Surrogate-model predictions

I4/mmm Ca$_4$P$_2$O (101) grown on I4/mmm Cs$_2$HgO$_2$ (101)
functional: ML-r2SCAN+rVV10
work of separation per unit area: 1 J/m^2

Im$\bar{3}$m iron (110) grown on R$\bar{3}$m barium orthovanadate (01$\bar{1}$2)
functional: ML-r2SCAN+rVV10
remark: this method failed a lab check: work of separation
work of separation per unit area: 0.9 J/m^2